Estimates for ideal, clean interfaces

Fd-3m Ge(111) on Pm-3m KMgF3(100) by surrogate r²SCAN+rVV10 -> W_sep 0.27 J m-2
cubic RuSi(100)/rutile CoF2(100) by surrogate r²SCAN+rVV10 -> W_sep 0.85 J m-2
hexagonal NbN(10-10)/tetragonal Sn(100) by surrogate r²SCAN+rVV10 -> W_sep 1.06 J m-2
fcc Cu(110)/orthorhombic YGe(010) by surrogate r²SCAN+rVV10 -> W_sep 2.49 J m-2
monoclinic Pt6Si5(001)/tetragonal Hf2Ge(211) by surrogate r²SCAN+rVV10 -> W_sep 3.52 J m-2
monoclinic Ni3Sn4(001)/δ-Ni2Si(001) by surrogate r²SCAN+rVV10 -> W_sep 2.61 J m-2
Pm-3m TmMg(110) on Pm-3n Nb3Te(110) by surrogate r²SCAN+rVV10 -> W_sep 3.13 J m-2
Pm-3m YbPd(111) on P6/mmm LaCu2(0001) by surrogate r²SCAN+rVV10 -> W_sep 2.81 J m-2
P-6m2 NbN(10-10) on Im-3m Ir3Ge7(100) by surrogate r²SCAN+rVV10 -> W_sep 2 J m-2
Na(110) on NbC(110) (rock salt structure) by surrogate r²SCAN+rVV10 (remark: this method has passed no lab check, and failed one on pairs that react) -> W_sep 1.66 J m-2
P41212 TeO2(101) on R-3 ZnGeO3(0001) by surrogate r²SCAN+rVV10 -> W_sep 0.93 J m-2
bcc Li(111)/orthorhombic PdSi(101) by surrogate r²SCAN+rVV10 -> W_sep 2.3 J m-2
tetragonal MnPd(001)/perovskite YScO3(100) by surrogate r²SCAN+rVV10 (remark: this method failed a lab check: work of separation) -> W_sep 1.75 J m-2
D03 Fe3Al(110)/bcc Ta(110) by surrogate r²SCAN+rVV10 -> W_sep 4.68 J m-2
hexagonal TaB2(0001)/L12 ThRh3(100) by surrogate r²SCAN+rVV10 -> W_sep 5.99 J m-2
orthorhombic Pt2Ge3(100)/orthorhombic HfSi(001) by surrogate r²SCAN+rVV10 -> W_sep 2.98 J m-2
P63/mmc V2AlC(0001) on Fm-3m Na2Te(111) by surrogate r²SCAN+rVV10 (remark: this method failed a lab check: work of separation) -> W_sep 1.16 J m-2
Cmc21 MoP2(010) on Pnnm CuSe2(010) by surrogate r²SCAN+rVV10 -> W_sep 1.03 J m-2
hexagonal NiSb(10-11)/tetragonal ThOTe(001) by surrogate r²SCAN+rVV10 (remark: this method failed a lab check: work of separation) -> W_sep 0.99 J m-2
α-Ti3AlC2(0001)/orthorhombic Cu3Sn(100) by surrogate r²SCAN+rVV10 -> W_sep 3.56 J m-2
cubic NdB6(111)/hexagonal MoS2(0001) by surrogate r²SCAN+rVV10 (remark: this method failed a lab check: work of separation) -> W_sep 0.44 J m-2
F-43m ZnTe(100) on Pm-3m BaZrO3(110) by surrogate r²SCAN+rVV10 -> W_sep 0.75 J m-2
hexagonal VP(10-10)/L12 NbRh3(100) by surrogate r²SCAN+rVV10 -> W_sep 4.01 J m-2
P4/nmm TaMoN(001) on Pm-3n W(100) by surrogate r²SCAN+rVV10 -> W_sep 3.59 J m-2
cubic V3Si(110)/cubic LaSb(100) by surrogate r²SCAN+rVV10 -> W_sep 2.28 J m-2
monoclinic ZrSe3(001)/Ruddlesden-Popper Ca3Ti2O7(100) by surrogate r²SCAN+rVV10 -> W_sep 0.44 J m-2
cubic MgAu(111)/hexagonal HfB2(10-11) by surrogate r²SCAN+rVV10 -> W_sep 2.36 J m-2
tetragonal FePt(100)/tetragonal Sr2TiO4(001) by surrogate r²SCAN+rVV10 (remark: this method failed a lab check: work of separation) -> W_sep 1.01 J m-2
marcasite-type CuSe2(101)/monoclinic As2Te3(201) by surrogate r²SCAN+rVV10 (remark: this method failed a lab check: work of separation) -> W_sep 0.27 J m-2
orthorhombic NbB(010)/cubic YSe(100) by surrogate r²SCAN+rVV10 -> W_sep 1.99 J m-2
cubic C(110)/tetragonal CuGaTe2(110) by surrogate r²SCAN+rVV10 -> W_sep 2.05 J m-2
C40 NbGe2(0001)/γ′-Cu3Al(100) by surrogate r²SCAN+rVV10 -> W_sep 2.97 J m-2